Cd0.375Hg0.625S/Zn0.4375Cd0.5625S0.4375Se0.5625 heterojunction, pseudomorphic on MgS0.75Te0.25(001)
functional: ML-HSE06 + spin-orbit coupling
remark: this method failed a lab check
conduction-band edge of Zn0.4375Cd0.5625S0.4375Se0.5625 above that of Hg0.625Cd0.375S: 0.96 eV

RbBeN (space group P63/mmc)
functional: ML-r2SCAN
shear modulus: 36.4 GPa